# Values estimated by a neural network (not first-principles results)

crystal; functional; remark; total dielectric constant (electronic + ionic)
amorphous Sb51Ta25Sn24 oxide; ML-DFT (r2SCAN); a learned potential made the glass; 15.4
amorphous Fe40Si32Al22La6 oxide; ML-DFT (r2SCAN); a learned potential made the glass; 9.1
amorphous Ge23Si35Se42 (at.%); ML-DFT (r2SCAN); a learned potential made the glass; 11.7
amorphous Ga97Hf3 oxide; ML-DFT (r2SCAN); a learned potential made the glass; 11.5
amorphous TeO2–Bi2O3 (68.4 mol% TeO2, 31.6 mol% Bi2O3); ML-DFT (r2SCAN); a learned potential made the glass; 25.9
amorphous Sn7Ge16Sb18S59 (at.%); ML-DFT (r2SCAN); a learned potential made the glass; 16.3
amorphous Si0.62Al0.3B0.08O1.38N0.28; ML-DFT (r2SCAN); a learned potential made the glass; 5.52
amorphous Al52Si27Ti13Hf8 oxide; ML-DFT (r2SCAN); a learned potential made the glass; 8.8
amorphous ZnO–SiO2–WO3 (82 mol% ZnO, 15 mol% SiO2, 3 mol% WO3); ML-DFT (r2SCAN); a learned potential made the glass; 11.3
amorphous Hf51Y34Al10Ti5 oxide; ML-DFT (r2SCAN); a learned potential made the glass; 18.8
amorphous ZnO–SnO2–In2O3–WO3 (44.4 mol% ZnO, 26.7 mol% SnO2, 11.1 mol% In2O3, 17.8 mol% WO3); ML-DFT (r2SCAN); a learned potential made the glass; 15.4
amorphous Si0.64Mg0.25B0.11O0.55N0.76; ML-DFT (r2SCAN); a learned potential made the glass; 8.0
amorphous ZrO2–Nb2O5–Sc2O3 (85.1 mol% ZrO2, 8 mol% Nb2O5, 6.9 mol% Sc2O3); ML-DFT (r2SCAN); a learned potential made the glass; 23.9
amorphous Zn35Si45S20 (at.%); ML-DFT (r2SCAN); a learned potential made the glass; 14.0
amorphous Ge57Sb6Te18Se19 (at.%); ML-DFT (r2SCAN); a learned potential made the glass; 26.1
amorphous Ti5Si42Se53 (at.%); ML-DFT (r2SCAN); a learned potential made the glass; 7.7
amorphous Al2O3–La2O3–SiO2–Y2O3 (31.7 mol% Al2O3, 20.3 mol% La2O3, 37.4 mol% SiO2, 10.6 mol% Y2O3); ML-DFT (r2SCAN); a learned potential made the glass; 12.5
amorphous TiO2–Al2O3–ZrO2 (63.7 mol% TiO2, 25 mol% Al2O3, 11.2 mol% ZrO2); ML-DFT (r2SCAN); a learned potential made the glass; 19.4
amorphous Ge22Te31S47 (at.%); ML-DFT (r2SCAN); a learned potential made the glass; 11.0
amorphous W34Zn33Ga29S4 oxide; ML-DFT (r2SCAN); a learned potential made the glass; 10.3
amorphous TiO2–Ta2O5 (72.6 mol% TiO2, 27.4 mol% Ta2O5); ML-DFT (r2SCAN); a learned potential made the glass; 24.7
amorphous Al95Zr5 at 2.107 g/cm³; ML-DFT (r2SCAN); a learned potential made the glass; 15.5
amorphous Ti56H44 (at.%, 2.053 g/cm3); ML-DFT (r2SCAN); a learned potential made the glass; 15.2
amorphous C48Si30B14N8 (2.914 g/cm3); ML-DFT (r2SCAN); a learned potential made the glass; 12.7